Machine-learning estimates, not calculations

Crystal, Theory, Remark, Work of separation [J/m²]
SrPd2 (100)/Si3Ge (210) [diamond structure (310)] junction, ML-estimated r²SCAN+rVV10, this method failed a lab check: work of separation, 2.81